Values estimated by a neural network for known or invented materials (not calculations):

With ML-DFT-r2SCAN, we obtain for (SnO2)0.427(MgO)0.337(Al2O3)0.124(ZnO)0.112 glass (remark: a learned potential made the glass) a static relative permittivity of 12.2.

Calculations on BaHgMnF6 (space group C2, no. 5) with ML-r²SCAN+U and HSE06 yield an electronic dielectric constant of 2.36.

With ML-DFT-PBEsol, we obtain for Y3Th3Pa2H4C4 (space group C2/m, no. 12) a bulk modulus B_0 of 90 GPa.

With ML-r²SCANh, we obtain for Bi2WO6 (space group P31c) a static relative permittivity of 44.9.

Calculations on AgCaLaS3 (space group C2/m) with ML-DFT-r2SCAN yield an electron effective mass m* of 0.47 m₀.

With ML-DFT-r2SCAN, we obtain for Ge(110) with a ScPd2Ga overlayer an interfacial energy σ of 0.48 J/m².

Calculations on a largely disordered Hf3Rh gate on a-Al2O3, with 2 interfacial O atoms per nm² with ML-DFT-r2SCAN (remark: a learned potential made the glass) yield an unrelaxed W_ad of 3.71 J/m².

With ML-r²SCAN with hybrid band edges, we obtain for amorphous Zr2Tm2O7 on GaN (remark: a learned potential made the glass; this method failed a lab check; 4f levels left out) an electron injection barrier of 1.50 eV.

Calculations on CdTe(110) with a Ti3Pd5 overlayer with ML-r²SCAN with HSE06 band edges (remark: this method failed a lab check) yield a φ_Bn of 0.04 eV.

Calculations on Pb(001) on ZrN(001) (rock salt structure) with ML-r²SCAN+rVV10 (remark: this method failed a lab check) yield an ideal work of separation (W_sep) of 1.20 J/m².

With ML-DFT-r2SCAN, we obtain for Li4CaGe2O7 (space group Cc, no. 9) a static relative permittivity of 7.9.

With ML-HSE06 + spin-orbit coupling, we obtain for the AlSb–Hg0.125Cd0.8125Mg0.0625S0.9375Se0.0625 heterointerface on a (001) Hg0.0625Cd0.9375S substrate (remark: this method failed a lab check) an electron barrier from AlSb into Hg0.125Cd0.8125Mg0.0625S0.9375Se0.0625 of -0.95 eV.